# Estimates from a network trained on simulations for known or invented materials (not first-principles results)

formula & space group & method & upper limit of the phonon spectrum [cm-1] \\
\hline
Mg4Cu6O12Te & I-43m & ML-r2SCAN meta-GGA & 687 \\
Sc3CuAl & Cmcm & ML-r2SCAN meta-GGA & 296 \\
PdAu2F8 & P21/c & ML-r2SCAN meta-GGA & 620 \\
rhombohedral O₁₂PdSr₄Zr₃ & R-3c, rhombohedral & ML-r2SCAN meta-GGA & 807 \\
orthorhombic CaF₂O₇P₂Sr₂ & Pmmn, orthorhombic & ML-r2SCAN+U & 1178 \\
monoclinic AlGe₂O₆Tl & C2/c, monoclinic & ML-r2SCAN meta-GGA & 1009 \\
C3H8CaNO7P & P21 & ML-r2SCAN meta-GGA & 3497 \\
InSc2AlO6 & P-1 & ML-r2SCAN meta-GGA & 772 \\
Zn2C3 & C2/m & ML-r2SCAN meta-GGA & 1880 \\
tetragonal O₇Pr₂RaSc₂ & P4₂/mnm, tetragonal & ML-r2SCAN meta-GGA & 705 \\
orthorhombic Mo₂NbTcU₈ & Pmmm, orthorhombic & ML-r2SCAN meta-GGA & 195 \\
orthorhombic AuO₂Y & Immm, orthorhombic & ML-r2SCAN meta-GGA & 683 \\
rhombohedral Nd₃SbSe₃ & R3c, rhombohedral & ML-r2SCAN meta-GGA & 197 \\
orthorhombic Nb₂O₅Ta & Pbam, orthorhombic & ML-r2SCAN+U & 763 \\
Sm2Si2O7 & Pnma & ML-r2SCAN meta-GGA & 1088 \\
Lu(SeO3)Cl & Pnma & ML-r2SCAN meta-GGA & 898 \\
orthorhombic F₁₂GeS₂ & Pnnm, orthorhombic & ML-r2SCAN+rVV10 & 889 \\
Sr2Cu2TeO6Cl2 & P-1 & ML-r2SCAN meta-GGA & 755 \\
monoclinic F₈PdTe₂ & P2₁/c, monoclinic & ML-r2SCAN meta-GGA & 604 \\
tetragonal MgS₂Sr & P4/nmm, tetragonal & ML-r2SCAN+rVV10 & 413 \\
trigonal Br₁₆Cs₅I₂SrU₃ & P-31c, trigonal & ML-r2SCAN+U+rVV10 & 196 \\
hexagonal HfPTi & P-62m, hexagonal & ML-r2SCAN meta-GGA & 406 \\
SrY3In2BiSe10 & R-3 & ML-r2SCAN+rVV10 & 238 \\
AgCa2F5 & Cmcm & ML-r2SCAN meta-GGA & 490 \\
Cs2WO3S & C2/m & ML-r2SCAN meta-GGA & 937 \\
rhombohedral N₃Ta₂V₂ & R32, rhombohedral & ML-r2SCAN meta-GGA & 674 \\
monoclinic Au₂F₈Mg & P2₁/c, monoclinic & ML-r2SCAN meta-GGA & 667 \\
hexagonal GeNd₃O₇Rb & P6₃, hexagonal & ML-r2SCAN meta-GGA & 778 \\
monoclinic Br₄CrLi & P2/c, monoclinic & ML-r2SCAN+rVV10 & 329 \\
AgPtO4 & P-4m2 & ML-r2SCAN+U & 691 \\
monoclinic Ca₂CoGe₂O₇ & Pm, monoclinic & ML-r2SCAN+U & 863 \\
KP5 & Pmc21 & ML-r2SCAN meta-GGA & 489 \\